| Compound | Method | Interface energy [J/m²] |
|---|---|---|
| ZrSi2/GaN(10-10) interface | ML-r²SCAN | 0.76 |